Surrogate-model predictions

| crystal | symmetry | system | theory | remark | result |
|---|---|---|---|---|---|
| beta-gallium oxide | C2/m, No. 12 | O-site C neighboring Ga-site Ge (C_O–Ge_Ga) | surrogate HSE06 hybrid DFT | shallow levels aren't counted | (+1/+5) CTL above the VBM 1.95 eV |
| bixbyite indium oxide | Ia-3, No. 206 | In-site P neighboring a Ni interstitial (P_In–Ni_i) | surrogate HSE06 hybrid DFT | shallow levels aren't counted | (0/+1) CTL above the VBM 2.42 eV |
| corundum (alumina) | - | Al-site Zn neighboring interstitial Al (Zn_Al–Al_i) | surrogate HSE06 hybrid DFT | shallow levels aren't counted | (0/+2) CTL above the VBM 6.47 eV |
| rutile GeO2 | P42/mnm | Te on O's site next to Ti on Ge's site | estimated HSE06 hybrid DFT | shallow levels aren't counted | (0/+1) CTL above the VBM 1.44 eV |
| alpha-gallium nitride | - | N-site F neighboring interstitial Ga (F_N–Ga_i) | ML-estimated HSE06 hybrid DFT | shallow levels aren't counted | (+3/+5) CTL above the VBM 0.61 eV |
| diamond cubic silicon | - | F-vacancy complex (F_Si–Va_Si) | surrogate HSE06 hybrid DFT | shallow levels aren't counted | (-1/0) CTL above the VBM 0.95 eV |
| cubic yttrium oxide | - | O-site S neighboring a K interstitial (S_O–K_i) | ML-estimated HSE06 hybrid DFT | shallow levels aren't counted | (-1/0) CTL above the VBM 5.39 eV |
| low quartz (silica) | - | vacant O site neighboring a vanadium interstitial | estimated HSE06 hybrid DFT | shallow levels aren't counted | (0/+1) CTL above the VBM 5.23 eV |